Machine-learning estimates

crystal	symmetry	case	functional	remark	result
Rh5AgIn6(201) surface	P21/m, no. 11	-	ML-r2SCAN+rVV10	-	electron work function 4.61 eV
Ca4Te3O3(BO3)3(CO3)	P63, no. 173	-	ML-r2SCAN+U	without LO-TO splitting	highest Γ-point phonon frequency 1683 cm^-1
Rb2BaZn2O4	C2/m	-	ML-DFT-r2SCAN	-	effective mass of holes 4.1 m₀
Cu71Ir19Ta10 amorphous alloy	-	-	ML-DFT-r2SCAN	a learned potential made the glass; the modulus is about 15% above a fully relaxed glass's	E 112 GPa
Ni3Ge2Si	P21/c, no. 14	-	ML-DFT-r2SCAN	-	estimated bandgap 0.00 eV
Fr3Cs3Tl2F12	P21, no. 4	-	ML-r2SCAN+rVV10	-	CBM effective mass 0.82 m₀
Na2ZnBe2O4	Cm, no. 8	-	ML-DFT-r2SCAN	-	estimated bandgap 3.24 eV
BaCo8WSi4	I4/mcm	(110) surface	ML-DFT-r2SCAN	-	electron work function 2.66 eV
CuZn/InGaAs2(110)	-	-	ML-DFT-r2SCAN	-	areal energy density of the interface 0.91 J m⁻²
BaCaZr2O6	P4/mmm	-	ML-DFT-r2SCAN	-	modulus of rigidity (G) 97 GPa
Cu2ZnGeSe2S2	Pmn21	Sb on Ge's site	ML-DFT-HSE06	further charges may be stable	acceptor ionization energy (-/0) 1.08 eV
Ca2LaSiN	P21/m, no. 11	-	ML-r2SCAN+rVV10	-	average lattice thermal conductivity κL at room temperature without isotope scattering (Boltzmann transport equation, r2SCAN) 3.06 W/m·K
Ti4B5AsCN4	P4/nmm, no. 129	-	ML-DFT-r2SCAN	-	estimated bandgap 0.00 eV
BP(110) grown on AlGaN2(100) [wurtzite (11-20)]	-	-	ML-r2SCAN+rVV10	this method failed a lab check	work of separation W_sep 2.20 J m⁻²
Ca2Cu2Ag	Cmmm, no. 65	-	ML-DFT-r2SCAN	-	unscreened plasma frequency 5.38 eV
fcc Ga	-	dilute As dopant	ML-DFT-r2SCAN	-	impurity solution energy relative to its pure element 0.55 eV